Estimates, from a fitted model

Slide 4: Pr3Y5O12 (praseodymium yttrium oxide) at a glance
ML-estimated static dielectric constant: 17.5
Slide 4: Sr5TaNb3O15 (strontium tantalum niobium oxide) at a glance
ML-estimated static dielectric constant: 38.5
Slide 4: Ba0.98Sr0.02MnO3 (barium strontium manganese oxide) at a glance
ML-estimated static dielectric constant: 36.7
Slide 4: Os0.59Zr0.41O2 at a glance
ML-estimated static dielectric constant: 19.6